Learned estimates of DFT results for known or invented materials (not first-principles results).

compound; space group; system; theory; remark; result
amorphous Si81Ge13Zr6 oxide; -; -; ML-r2SCAN meta-GGA; a learned potential made the glass; εs 4.37
Sr3Ga2P4; Pnnm; -; ML-GW (G0W0 from r2SCAN); -; estimated VBM–CBM gap 1.45 eV
rhombohedral RbLuSe2 (10-11)/cubic strontium sulfide (100) interface; -; -; ML-r2SCAN+rVV10 with HSE06 band edges; -; valence band offset (RbLuSe2 relative to SrS) 0.19 eV
film of copper (111) on lithium tantalate (10−10); -; -; ML-r2SCAN+rVV10 with HSE06 band edges; -; φBn 1.46 eV
NaCdBSe3; P-1; -; ML-r2SCANh; -; ε∞ 4.78
Ru2O9As2; Cmce; neutral oxygen vacancy, O-rich; ML-r2SCAN meta-GGA; -; formation energy 2.18 eV
CaB4S7; Pmn21; -; ML-r2SCAN+rVV10; -; shear modulus μ 48.5 GPa
amorphous Ca55Al45 oxynitride with 37% N; -; -; ML-r2SCAN meta-GGA; a learned potential made the glass; εs 12.9
Be2SiGeP4; Cm; -; ML-HSE06 hybrid DFT; -; ε∞ 8.9
film of zirconium (0001) on ditantalum silicide (112); -; -; ML-r2SCAN+rVV10; this method failed a lab check; interfacial work of separation 4.05 J m⁻²
SrSi4Rh2(1 1 3); P4/nmm; -; ML-r2SCAN meta-GGA; -; work function 3.89 eV
Ni3Ca4LiN4; Pccm; -; ML-r2SCAN meta-GGA; -; plasma frequency 2.40 eV